Calculated results with some random noise added

approximate HSE06 run on α-quartz SiO2, P on Si's site next to a vacancy of O (remark: P_Si–v_O(+3) may not be converged) finished: complex binding energy, P_Si(+1) + v_O(+2) → P_Si–v_O(+3) = -2.65 eV
approximate HSE06 run on silicon, Te on Si's site next to a vacancy of Si finished: binding energy in the neutral charge state = 3.38 eV
approximate HSE06 run on HfO2 [Pca21], La on Hf's site next to a vacancy of O finished: binding energy (positive if they attract) (La_Hf(-1) + v_O(+1) → La_Hf–v_O(0)) = 1.06 eV
approximate HSE06 run on zinc-blende GaAs, nearest-neighbour pair of one B atom in place of a host Ga atom and one N atom in place of a host As atom finished: reaction energy gain for B_Ga(0) + N_As(0) → B_Ga–N_As(0) = -0.68 eV
approximate HSE06 run on zinc-blende SiGe, F_i-O_i pair, an ordered alloy (remark: F_i(+1) can rearrange into a lower defect; F_i can rearrange into a lower defect) finished: fixed-charge binding energy (q = +1) = 1.31 eV
approximate HSE06 run on crystalline InGaZnO4, with Ga and Zn ordered in rows, Sn substituting for In next to a vacant O site finished: binding energy (positive if they attract) (between neutral defects) = -0.29 eV
approximate HSE06 run on ZrSiO4 [I41/amd], P_Si substitution paired with a missing Zr atom (remark: the host may rearrange around P_Si–v_Zr(+1); P_Si–v_Zr can rearrange into a lower defect; the host may rearrange around v_Zr(0)) finished: stabilization energy of the pair in P_Si(+1) + v_Zr(0) → P_Si–v_Zr(+1) = 0.73 eV
approximate HSE06 run on cubic In2O3, vacant O site in the first coordination shell of a vacant In site (remark: the host may rearrange around v_In–v_O(+3); the host may rearrange around v_In(+1)) finished: binding energy of the +3 complex = 1.09 eV
approximate HSE06 run on hexagonal La2O3 [P-3m1], substitutional F on the O sublattice paired with the La vacancy (remark: the host may rearrange around F_O–v_La(+1); F_O–v_La can rearrange into a lower defect; the host may rearrange around v_La(0)) finished: binding energy for E_F pinned at the host's own trapped hole's level = 0.12 eV
approximate HSE06 run on bulk 2H-WS2, empty W lattice site paired with a single Re atom replacing W at nearest-neighbour distance (remark: the donor level of Re_W is probably too deep) finished: energy lowering upon pairing, Re_W(0) + v_W(-2) → Re_W–v_W(-2) = 1.13 eV
approximate HSE06 run on sphalerite-type CdTe, complex of the Ag-on-Cd substitution and an empty Cd lattice site at nearest-neighbour separation (remark: Ag_Cd–v_Cd can rearrange into a lower defect) finished: binding energy (Fermi level at the valence band's top) = 0.45 eV
approximate HSE06 run on wurtzite GaN [P63mc], complex of B at a Ga site and a F_i interstitial (remark: B_Ga–F_i can rearrange into a lower defect; F_i can rearrange into a lower defect) finished: binding energy (positive if they attract) (Fermi level at the conduction band's bottom) = 0.33 eV
approximate HSE06 run on monoclinic ZrO2, C substituting for O paired with Ga in place of one Zr atom finished: complex binding energy for total charge -3 = -0.13 eV
approximate HSE06 run on 4H-SiC [P63mc], Ga on Si's site next to Ge on Si's site finished: binding energy of the neutral pair = 0.22 eV
approximate HSE06 run on B3 AlAs, C substituting for As in the first coordination shell of a single Be atom replacing Al finished: binding energy when E_F lies at mid-gap = -0.75 eV
approximate HSE06 run on 2H-MoS2 [P63/mmc], N on S's site next to a vacancy of S finished: binding energy (positive if they attract) (Fermi level at the conduction band's bottom) = -0.21 eV